Output of a DFT surrogate for real and hypothetical materials.

At the ML-r2SCAN+rVV10 with HSE06 band edges level, single-layer SnSe supported on ZrTe2 (remark: this method failed a lab check) shows an electron barrier of 1.46 eV. According to ML-HSE06+SOC, Al0.9375Ga0.0625Sb/In0.75Al0.25As0.125Sb0.875 on InAs(110) (remark: this method failed a lab check) has a hole barrier from the first layer into the second of -0.45 eV. At the ML-r2SCAN level, AlLaGe3 in R-3m shows a formation energy of -0.44 eV/atom. According to ML-r2SCAN, amorphous Si54Co25Sn21 oxide (remark: a learned potential made the glass) has a static dielectric constant of 6.81. According to ML-r2SCAN+rVV10, the C14H40N6O16(-112) surface in P-1 has a surface energy of 0.28 J/m2. At the ML-HSE06 level, F at the O position in dibarium silicate (Ba2SiO4) in Pnma (remark: further charges may be stable) shows a transition level above valence band (0/-1) of 5.19 eV. At the ML-r2SCAN level, a stack with a mixed oxide of barium (75%) and titanium (25%) between amorphous SiO2 and amorphous HfO2 (remark: a learned potential made the glass; this method failed a lab check; the HfO2 is largely crystalline) shows a threshold shift of -1.120 V. At the ML-r2SCAN level, a crystalline Hf3ReN4 gate on Al2O3 (remark: a learned potential made the glass; this method failed a lab check) shows an effective work function of 4.89 eV.